AgHg2InS4 in I-42m by ML-r2SCAN => mean κ_lat at 300 K with no phonon–isotope scattering (r2SCAN phonon BTE) 0.50 W m⁻¹ K⁻¹
HgZn2Te3 in Fdd2, temperature: 300 by ML-r2SCAN => mean κ_lat at 300 K with no phonon–isotope scattering (r2SCAN phonon BTE) 1.49 W m⁻¹ K⁻¹
AgAlSnS4 in I-4 by ML-r²SCAN+rVV10 => mean κ_lat at 300 K with no phonon–isotope scattering (r2SCAN phonon BTE) 2.17 W m⁻¹ K⁻¹
Na2ZnGeO4 in Pmn2_1, at 300 K by ML-r2SCAN => isotopically pure lattice thermal conductivity 7.6 W m⁻¹ K⁻¹
LaAgSe2 in P2_1/c, at 300 K by ML-r²SCAN+rVV10 => isotopically pure lattice thermal conductivity 0.92 W m⁻¹ K⁻¹
AgMg2GaS4 in P2_1/m, at 300 K by ML-r2SCAN => isotopically pure lattice thermal conductivity 1.40 W m⁻¹ K⁻¹
ZnCdSe2 in Pmn21, at 300 K by ML-r2SCAN => isotopically pure lattice thermal conductivity 5.5 W m⁻¹ K⁻¹
GeCl2 in Fm-3m, at 300 K by ML-r2SCAN => isotopically pure lattice thermal conductivity 1.16 W m⁻¹ K⁻¹
Li2Cd2B10O17(OH)2 in C2, at 300 K by ML-r2SCAN => isotopically pure lattice thermal conductivity 4.8 W m⁻¹ K⁻¹
MgSiAs2 in Pna2_1, at 300 K by ML-r2SCAN => isotopically pure lattice thermal conductivity 16.6 W m⁻¹ K⁻¹
Ba6YSc(BO3)6 in R-3, at 300 K by ML-r2SCAN => isotopically pure lattice thermal conductivity 1.89 W m⁻¹ K⁻¹
SrGe2B2O8 in Pnma, at 300 K by ML-r2SCAN => isotopically pure lattice thermal conductivity 3.5 W m⁻¹ K⁻¹
Y3AlS6 in R3 by ML-r2SCAN => mean κ_lat at 300 K with no phonon–isotope scattering (r2SCAN phonon BTE) 2.59 W m⁻¹ K⁻¹
KNd3GeTe7 in P6_3, at 300 K by ML-r2SCAN => isotopically pure lattice thermal conductivity 0.71 W m⁻¹ K⁻¹
Ga2Te2Se in Cc, temperature: 300 by ML-r²SCAN+rVV10 => mean κ_lat at 300 K with no phonon–isotope scattering (r2SCAN phonon BTE) 3.15 W m⁻¹ K⁻¹
MnTe2O6 in P-31m, at 300 K by ML-r²SCAN+U => isotopically pure lattice thermal conductivity 7.7 W m⁻¹ K⁻¹
In8PoTe3SeS3 in P-6m2, at 300 K by ML-r²SCAN+rVV10 => isotopically pure lattice thermal conductivity 1.99 W m⁻¹ K⁻¹
C18H26N2O14S2 in P-1 by ML-r2SCAN => mean κ_lat at 300 K with no phonon–isotope scattering (r2SCAN phonon BTE) 1.38 W m⁻¹ K⁻¹
MgGe(PO4)2 in C2/m, at 300 K by ML-r2SCAN => isotopically pure lattice thermal conductivity 9.7 W m⁻¹ K⁻¹
Ba16O15Se in I4_1/a, at 300 K by ML-r2SCAN => isotopically pure lattice thermal conductivity 1.23 W m⁻¹ K⁻¹
SrLaHfTaO7 in P-1, temperature: 300 by ML-r2SCAN => mean κ_lat at 300 K with no phonon–isotope scattering (r2SCAN phonon BTE) 2.63 W m⁻¹ K⁻¹
Sr2BiAuTe2Se3 in P31m, at 300 K by ML-r²SCAN+rVV10 => isotopically pure lattice thermal conductivity 1.12 W m⁻¹ K⁻¹
LiZnAs in P6_3/mmc by ML-r²SCAN+rVV10 => mean κ_lat at 300 K with no phonon–isotope scattering (r2SCAN phonon BTE) 3.8 W m⁻¹ K⁻¹
Dy2Th7ZrO19 in P-1, at 300 K by ML-r2SCAN => isotopically pure lattice thermal conductivity 6.3 W m⁻¹ K⁻¹
LuCr3S4Br3Cl in P4/nmm, at 300 K by ML-r²SCAN+rVV10 => isotopically pure lattice thermal conductivity 4.4 W m⁻¹ K⁻¹
MgCd2ZnO4 in Imma by ML-r2SCAN => mean κ_lat at 300 K with no phonon–isotope scattering (r2SCAN phonon BTE) 5.0 W m⁻¹ K⁻¹
CdSrMg14O16 in Pmmm, at 300 K by ML-r2SCAN => isotopically pure lattice thermal conductivity 7.1 W m⁻¹ K⁻¹
Ag3CrO4F in P-43m, at 300 K by ML-r2SCAN => isotopically pure lattice thermal conductivity 0.66 W m⁻¹ K⁻¹
Zn2RhSbO6 in R3, at 300 K by ML-r²SCAN+U => isotopically pure lattice thermal conductivity 7.6 W m⁻¹ K⁻¹
Cs2Hg2BaSnSb4 in C222, temperature: 300 by ML-r2SCAN => mean κ_lat at 300 K with no phonon–isotope scattering (r2SCAN phonon BTE) 0.38 W m⁻¹ K⁻¹
Sr3SnO5 in P4/ncc, at 300 K by ML-r2SCAN => isotopically pure lattice thermal conductivity 1.65 W m⁻¹ K⁻¹
GeTe2 in C2/c by ML-r²SCAN+rVV10 => mean κ_lat at 300 K with no phonon–isotope scattering (r2SCAN phonon BTE) 0.98 W m⁻¹ K⁻¹